Estimated by a model fitted to DFT

## wurtzite AlN, nearest-neighbor pair of a vacancy on the Al site and the Al vacancy
ML-predicted HSE06 results
binding energy (positive if they attract) (v_Al(0) + v_Al(0) → v_Al–v_Al(0)): 0.84 eV